Surrogate-model predictions

Crystal & Method & Remark & Work of separation [J/m²] \\
\hline
Ag (001)/B-terminated ScB$_{2}$ (11$\bar{2}$1) (aluminium diboride type) interface & ML-estimated r²SCAN+rVV10 & this method has passed no lab check, and failed one on pairs that react & 2.22 \\
Ni$_{3}$Sn$_{4}$ (100) [C2/m]/TiC (100) [Fm$\bar{3}$m] interface & ML-estimated r²SCAN+rVV10 & - & 2.3 \\
InGaAs$_{2}$ (112) [P$\bar{4}$m2] [zincblende (110)]/Cu$_{2}$ZnSiTe$_{4}$ (110) [I$\bar{4}$2m] interface & ML-estimated r²SCAN+rVV10 & - & 0.74 \\
Im-3m V(110) on P-6m2 MoC(10-10) & ML-estimated r²SCAN+rVV10 & - & 7.03 \\
SiO$_{2}$ (10$\bar{1}$0) [P3$_{2}$21]/PtF$_{4}$ (010) [Fdd2] interface & ML-estimated r²SCAN+rVV10 & - & 2.51 \\
W (110) [Im$\bar{3}$m]/NbP (101) [I4$_{1}$md] interface & ML-estimated r²SCAN+rVV10 & - & 4.48 \\
HfIr$_{3}$ (111) [Pm$\bar{3}$m]/PaAs (100) [Fm$\bar{3}$m] interface & ML-estimated r²SCAN+rVV10 & - & 3.91 \\
RuB$_{2}$ (100) [Pmmn]/Li$_{3}$Sb (111) [Fm$\bar{3}$m] interface & ML-estimated r²SCAN+rVV10 & this method failed a lab check: work of separation & 1.67 \\
BaSnO$_{3}$ (110) [Pm$\bar{3}$m]/Cu$_{2}$SiS$_{3}$ (010) [Cc] interface & ML-estimated r²SCAN+rVV10 & - & 1.78 \\
MnSb (10$\bar{1}$0) [P6$_{3}$/mmc]/ScAlN$_{2}$ (110) [Pmc2$_{1}$] [wurtzite (10-10)] interface & ML-estimated r²SCAN+rVV10 & this method failed a lab check: work of separation & 1.17 \\
La (001)/CaWO$_{4}$ (001) (scheelite type) interface & ML-estimated r²SCAN+rVV10 & this method failed a lab check: a work of adhesion's change between two substrates & 1.17 \\
Ni$_{3}$Ge (100) [Pm$\bar{3}$m]/NbAs (103) [I4$_{1}$md] interface & ML-estimated r²SCAN+rVV10 & - & 3.82 \\